ML-r²SCAN+rVV10 gives the V2I3 homobilayer (remark: this method failed a lab check) a work of separation of 0.216 J/m².

ML-r²SCAN+rVV10 gives the P2Te2Se homobilayer (remark: this method failed a lab check) a work of separation of 0.330 J/m².

ML-r²SCAN+rVV10 predicts that bilayer ZrTiTe4 (remark: this method failed a lab check) has a work of separation of 0.343 J/m².

ML-r²SCAN+rVV10 gives bilayer CoTe (remark: this method failed a lab check) a work of separation of 0.368 J/m².

ML-r²SCAN+rVV10 gives bilayer HfTeSe (remark: this method failed a lab check) a work of separation of 0.287 J/m².

ML-r²SCAN+rVV10 predicts that the NaMo2O2Cl6 homobilayer (remark: this method failed a lab check) has a work of separation of 0.218 J/m².

ML-r²SCAN+rVV10 gives the SbBr3 homobilayer (remark: this method failed a lab check) a work of separation of 0.188 J/m².

ML-r²SCAN+rVV10 predicts that the SnNi2TeI homobilayer (remark: this method failed a lab check) has a work of separation of 0.355 J/m².

ML-r²SCAN+rVV10 gives the CrCu2Se4 homobilayer (remark: this method failed a lab check) a work of separation of 0.354 J/m².

ML-r²SCAN+rVV10 predicts that the As2S2Se homobilayer (remark: this method failed a lab check) has a work of separation of 0.298 J/m².

ML-r²SCAN+rVV10 predicts that the NiPTe3 homobilayer (remark: this method failed a lab check) has a work of separation of 0.317 J/m².

ML-r²SCAN+rVV10 predicts that the AlGeTe3 homobilayer (remark: this method failed a lab check) has a work of separation of 0.249 J/m².

ML-r²SCAN+rVV10 gives bilayer Hf3IrSe8 (remark: this method failed a lab check) a work of separation of 0.328 J/m².

ML-r²SCAN+rVV10 predicts that the V2O5 homobilayer (remark: this method failed a lab check) has a work of separation of 0.435 J/m².

ML-r²SCAN+rVV10 gives the MnGa2S4 homobilayer (remark: this method failed a lab check) a work of separation of 0.298 J/m².

ML-r²SCAN+rVV10 gives bilayer Ta3RhCl8 (remark: this method failed a lab check) a work of separation of 0.240 J/m².

ML-r²SCAN+rVV10 predicts that the ScAsS4 homobilayer (remark: this method failed a lab check) has a work of separation of 0.239 J/m².

ML-r²SCAN+rVV10 gives the ScNb2Se homobilayer (remark: this method failed a lab check) a work of separation of 0.441 J/m².

ML-r²SCAN+rVV10 gives bilayer Bi2Se2Te (remark: this method failed a lab check) a work of separation of 0.292 J/m².

ML-r²SCAN+rVV10 gives bilayer LaAgP2Se6 (remark: this method failed a lab check) a work of separation of 0.261 J/m².

ML-r²SCAN+rVV10 gives the HfTe homobilayer (remark: this method failed a lab check) a work of separation of 0.505 J/m².

ML-r²SCAN+rVV10 gives the CaI2 homobilayer (remark: this method failed a lab check) a work of separation of 0.163 J/m².

ML-r²SCAN+rVV10 predicts that the NbS3 homobilayer (remark: this method failed a lab check) has a work of separation of 0.337 J/m².

ML-r²SCAN+rVV10 gives the GeSSe homobilayer (remark: this method failed a lab check) a work of separation of 0.247 J/m².